Crystal & Space group & Theory & Remark & Result \\
\hline
rhombohedral Ag₄LiCe₃S₈ & No. 166 & ML-r2SCAN meta-GGA & - & estimated band gap 0.0 eV \\
rhombohedral Gd₃Tm₃Bi₂Rh₈O₂₈ & No. 166 & ML-r2SCAN meta-GGA & 4f levels left out & estimated band gap 0.0 eV \\
I41/amd TiO2(101) on Fm-3m SrCl2(111) & - & ML-r2SCAN+rVV10 with HSE06 band edges & - & valence offset (film less substrate) -0.4 eV \\
palladium diantimonide/3C-SiC(001) & - & ML-r2SCAN with HSE06 band edges & this method failed a lab check & electron barrier 0.6 eV \\